Estimates only: a machine-learned model predicted what each named method would give, and no value below is a calculation or measurement. Some random noise has been added.

When In(101) on CeO2(111) (fluorite structure) with F at an areal density of 6.7 nm^-2 between them (remark: not checked against measurements) is treated with ML-estimated r2SCAN, the work of adhesion (energy per area to part the interface into relaxed surfaces, leaving the impurity where the energy is lower) is about 1.3 J/m2.
With the ML-estimated r2SCAN+rVV10 functional, the relaxed work of separation (impurity left on the energetically preferred surface) for Au(001) on TiN(001) (rock salt structure) with F at an areal density of 3.7 nm^-2 where the two meet (remark: this method has passed no lab check, and failed one on pairs that react) works out to 0.4 J/m2.
ML-estimated r2SCAN | Mo(110) deposited over Ti at 0.50 monolayer coverage on Ta3N5(110) (pseudobrookite structure) (remark: not checked against measurements) | interfacial work of separation | about 2.51 J/m2
The ML-estimated r2SCAN+rVV10 prediction for the work of adhesion (energy per area to part the interface into relaxed surfaces, leaving the impurity where the energy is lower) of Ta(110) on ZrO2(101) (tetragonal zirconia structure) with 5.9 B atoms per square nanometre where the two meet (remark: this method failed a lab check: a work of adhesion's change between two substrates) is 2.5 J/m2.
